* monolayer SnO on RhTe2: ML-r2SCAN+rVV10 with HSE06 band edges (remark: this method failed a lab check) electron barrier height 2.22 eV
* 1L-GaTe supported on Ca₂N: ML-r2SCAN+rVV10 with HSE06 band edges (remark: this method failed a lab check) electron barrier height 0.48 eV
* 1L-InSe supported on Pt (100): ML-r2SCAN+rVV10 with HSE06 band edges (remark: this method failed a lab check) electron barrier height 0.64 eV
* 1L-BiOCl supported on Pb (111): ML-r2SCAN+rVV10 with HSE06 band edges (remark: this method failed a lab check) electron barrier height -0.34 eV
* 1L-MoSe₂ supported on Pd (110): ML-r2SCAN+rVV10 with HSE06 band edges (remark: this method failed a lab check) electron barrier height 0.97 eV
* 1L-MoSSe (Se side down) supported on In (101): ML-r2SCAN+rVV10 with HSE06 band edges (remark: this method failed a lab check) electron barrier height 0.55 eV
* monolayer antimonene on ZrN(100): ML-r2SCAN+rVV10 with HSE06 band edges (remark: this method failed a lab check) electron barrier height 0.52 eV
* 1L-MoSSe (S side down) supported on Zr (10-10): ML-r2SCAN+rVV10 with HSE06 band edges (remark: this method failed a lab check) electron barrier height 0.90 eV
* monolayer WSSe (Se side down) on VN(100): ML-r2SCAN+rVV10 with HSE06 band edges (remark: this method failed a lab check) electron barrier height 0.57 eV
* 1L-h-BN supported on Sb (01-12): ML-r2SCAN+rVV10 with HSE06 band edges (remark: this method failed a lab check) electron barrier height 3.00 eV
* monolayer TiS3 on VN(100): ML-r2SCAN+rVV10 with HSE06 band edges (remark: this method failed a lab check) electron barrier height 0.11 eV
* 1L-Bi₂Te₃ supported on Ru (10-11): ML-r2SCAN+rVV10 with HSE06 band edges (remark: this method failed a lab check) electron barrier height -0.60 eV
* 1L-MoSSe (Se side down) supported on WSi₂ (110): ML-r2SCAN+rVV10 with HSE06 band edges (remark: this method failed a lab check) electron barrier height 0.70 eV
* 1L-Sb₂Te₃ supported on CoSi₂ (110): ML-r2SCAN+rVV10 with HSE06 band edges (remark: this method failed a lab check) electron barrier height -0.12 eV
* monolayer PtS2 on Pd(111): ML-r2SCAN+rVV10 with HSE06 band edges (remark: this method failed a lab check) electron barrier height 1.26 eV
* 1L-α-In₂Se₃ (tetrahedral In down) supported on Cu (100): ML-r2SCAN+rVV10 with HSE06 band edges (remark: this method failed a lab check) electron barrier height 0.21 eV
* 1L-GaS supported on HfN (100): ML-r2SCAN+rVV10 with HSE06 band edges (remark: this method failed a lab check) electron barrier height 0.57 eV
* 1L-ZrNCl supported on ZrSiTe: ML-r2SCAN+rVV10 with HSE06 band edges (remark: this method failed a lab check) electron barrier height 0.34 eV
* 1L-SnSe supported on Pd (111): ML-r2SCAN+rVV10 with HSE06 band edges (remark: this method failed a lab check) electron barrier height 0.71 eV
* monolayer α-In2Se3 (octahedral In down) on W(110): ML-r2SCAN+rVV10 with HSE06 band edges (remark: this method failed a lab check) electron barrier height 0.22 eV
* 1L-SnO supported on Mg (0001): ML-r2SCAN+rVV10 with HSE06 band edges (remark: this method failed a lab check) electron barrier height 1.48 eV
* 1L-MoS₂ supported on Ta (111): ML-r2SCAN+rVV10 with HSE06 band edges (remark: this method failed a lab check) electron barrier height 0.70 eV
* 1L-h-BN supported on ZrTe₂: ML-r2SCAN+rVV10 with HSE06 band edges (remark: this method failed a lab check) electron barrier height 3.85 eV
* 1L-arsenene supported on ZrN (100): ML-r2SCAN+rVV10 with HSE06 band edges (remark: this method failed a lab check) electron barrier height 0.31 eV
* 1L-MoSe₂ supported on ZrSiTe: ML-r2SCAN+rVV10 with HSE06 band edges (remark: this method failed a lab check) electron barrier height 1.16 eV
* monolayer α-In2Se3 (octahedral In down) on ZrSiS: ML-r2SCAN+rVV10 with HSE06 band edges (remark: this method failed a lab check) electron barrier height -0.18 eV
* monolayer Bi2Se3 on Sb(01-12): ML-r2SCAN+rVV10 with HSE06 band edges (remark: this method failed a lab check) electron barrier height -0.73 eV
* 1L-PtS₂ supported on AuAl₂ (111): ML-r2SCAN+rVV10 with HSE06 band edges (remark: this method failed a lab check) electron barrier height 1.02 eV
* monolayer HfS2 on CoSi2(111): ML-r2SCAN+rVV10 with HSE06 band edges (remark: this method failed a lab check) electron barrier height 0.37 eV
* monolayer ZrS3 on In(101): ML-r2SCAN+rVV10 with HSE06 band edges (remark: this method failed a lab check) electron barrier height 0.04 eV
* 1L-TiS₃ supported on Al (100): ML-r2SCAN+rVV10 with HSE06 band edges (remark: this method failed a lab check) electron barrier height 0.10 eV